Machine-learning estimates for possibly hypothetical materials.

formula	theory	mass per unit volume [g/cm^3]
amorphous Ta27Al26Ge26Y21 oxide	an ML model of a learned potential	5.07
a-Ge–As–S (14 at.% Ge, 20 at.% As and 66 at.% S)	an ML model of a learned potential	2.64
a-Si-Y-O-N (cation ratio Si:Y = 84:16, N/(N+O) = 0.09)	an ML model of a learned potential	2.74
amorphous Ge37Sb17Si9Se37	an ML model of a learned potential	4.64
a-Ga–As–Se–S (8 at.% Ga, 50 at.% As, 6 at.% Se and 36 at.% S)	an ML model of a learned potential	3.73
a-SrAlSiOx (Sr:Al:Si = 43:31:26)	an ML model of a learned potential	3.50
a-Ga–Si–Sb–S (21 at.% Ga, 23 at.% Si, 10 at.% Sb and 46 at.% S)	an ML model of a learned potential	3.05
amorphous Mn75Y25 oxynitride with 12% N	an ML model of a learned potential	4.18
amorphous silicon titanium oxide (Si0.76Ti0.24O2)	an ML model of a learned potential	2.42
a-SiYMgTiOx (Si:Y:Mg:Ti = 32:27:27:14)	an ML model of a learned potential	3.65
a-La-Si-O-N (cation ratio La:Si = 80:20, N/(N+O) = 0.27)	an ML model of a learned potential	5.64
a-Ge–As–Te (16 at.% Ge, 36 at.% As and 48 at.% Te)	an ML model of a learned potential	5.15
amorphous Al57Si40Ti3 oxide	an ML model of a learned potential	2.57
a-Ge–Se (67 at.% Ge and 33 at.% Se)	an ML model of a learned potential	4.74
a-SiMgSrOx (Si:Mg:Sr = 60:28:12)	an ML model of a learned potential	2.75
a-Ge–Si–Te–Se (6 at.% Ge, 11 at.% Si, 62 at.% Te and 21 at.% Se)	an ML model of a learned potential	4.84